Predictions of a model fitted to DFT for known or invented materials (not first-principles results).

Compound; Functional; Remark; Elastic modulus [GPa]
amorphous In59Sn28Al13 oxide; ML-r²SCAN+rVV10; a learned potential made the glass; 117
non-crystalline 68.1Y₂O₃–31.9SiO₂ (mol%); ML-r²SCAN+rVV10; a learned potential made the glass; 107
non-crystalline B₈₂Ni₁₈ (ρ = 2.180 g/cm³); ML-r²SCAN+rVV10; a learned potential made the glass; 236
non-crystalline As₁₂Te₅₇Se₁₃Si₁₈; ML-r²SCAN+rVV10; a learned potential made the glass; 16.5
non-crystalline Si₂₉In₅Ta₅₁Se₁₅; ML-r²SCAN+rVV10; a learned potential made the glass; 133
non-crystalline 70.1TeO₂–29.9La₂O₃ (mol%); ML-r²SCAN+rVV10; a learned potential made the glass; 48.5
non-crystalline Ge₇₈S₁₄Se₈; ML-r²SCAN+rVV10; a learned potential made the glass; 64
non-crystalline 49B₂O₃–34Li₂O–17P₂O₅ (mol%); ML-r²SCAN+rVV10; a learned potential made the glass; 51.2
non-crystalline 62SnO₂-38SiO₂ (mol%); ML-r²SCAN+rVV10; a learned potential made the glass; 89
non-crystalline 42.6Al₂O₃–42.6B₂O₃–14.8GeO₂ (mol%); ML-r²SCAN+rVV10; a learned potential made the glass; 83
non-crystalline 40.4ZrO₂–33.2SiO₂–22.8HfO₂–3.6La₂O₃ (mol%); ML-r²SCAN+rVV10; a learned potential made the glass; 105
non-crystalline 50.4K₂O–49.6GeO₂ (mol%); ML-r²SCAN+rVV10; a learned potential made the glass; 32.3